Estimated by a model fitted to DFT

Q: What does estimated r2SCAN give for Ba migration by the interstitial mechanism in In2O3 (Ia-3) (bixbyite, charge +2)?
A: The kinetic barrier to long-range diffusion is 2.06 eV.